Estimates for ideal, clean interfaces

Within ML-estimated r2SCAN+rVV10, the cobalt monoboride (210) [Pnma]/scandium trialuminide (110) [Pm-3m] interface is found to have a work of separation of 3.2 J/m².
the indium (101) [I4/mmm]/lead iodide (0001) [P63mc] [4H polytype] interface was studied in ML-estimated r2SCAN+rVV10 (remark: this method failed a lab check: work of separation), where its work of separation equals 0.3 J/m².
Within ML-estimated r2SCAN+rVV10, a strontium (111)/C54-structured titanium disilicide (111) stack (remark: this method has passed no lab check, and failed one on pairs that react) is found to have a work of separation of 1.8 J/m².
Within ML-estimated r2SCAN+rVV10, P63/mmc Mg(0001) on Fm-3m NaBr(110) (remark: this method failed a lab check: work of separation) is found to have a work of separation of 0.2 J/m².
the Nb6C5 (11-1) [C2/m]/tantalum hemicarbide (0001) [P-3m1] interface was studied in ML-estimated r2SCAN+rVV10, where its work of separation equals 4.3 J/m².
Within ML-estimated r2SCAN+rVV10, R-3m Sr3V2O8(01-12) on F-43m AlP(110) is found to have a work of separation of 1.5 J/m².
Within ML-estimated r2SCAN+rVV10, P6/mmm SrPd5(0001) on P-3m1 Hf2N2S(0001) (remark: this method failed a lab check: work of separation) is found to have a work of separation of 2.2 J/m².
Pm-3m TiIr3(110) on Pnma La2TiO5(100) was studied in ML-estimated r2SCAN+rVV10 (remark: this method failed a lab check: work of separation), where its work of separation equals 2.4 J/m².
Within ML-estimated r2SCAN+rVV10, P-31m Ta2N(10-10) on R-3 Mo3Te4(10-11) is found to have a work of separation of 2.3 J/m².
Pmc21 InGaN2(010) [wurtzite (10-10)] on R-3m YOF(0001) was studied in ML-estimated r2SCAN+rVV10, where its work of separation equals 0.7 J/m².
C2/m NbTe2(20-1) on C2/m Nb2Se(001) was studied in ML-estimated r2SCAN+rVV10, where its work of separation equals 0.8 J/m².
the Sc4C3 (100) [I-43d]/Ba2ZrS4 (001) [I4/mmm] interface was studied in ML-estimated r2SCAN+rVV10, where its work of separation equals 1.4 J/m².
Within ML-estimated r2SCAN+rVV10, a lanthanum (001)/Y-terminated yttrium diboride (0001) stack (remark: this method has passed no lab check, and failed one on pairs that react) is found to have a work of separation of 1.6 J/m².
the LaMg (100) [Pm-3m]/molybdenum phosphide (0001) [P-6m2] interface was studied in ML-estimated r2SCAN+rVV10, where its work of separation equals 3.3 J/m².
P63/mmc Zn(0001) on F-43m ScNiSb(110) was studied in ML-estimated r2SCAN+rVV10 (remark: this method failed a lab check: work of separation), where its work of separation equals 1.5 J/m².
Within ML-estimated r2SCAN+rVV10, the iron rhodium (100) [Pm-3m]/bismuth oxytelluride (103) [I4/mmm] interface (remark: this method failed a lab check: work of separation) is found to have a work of separation of 2.2 J/m².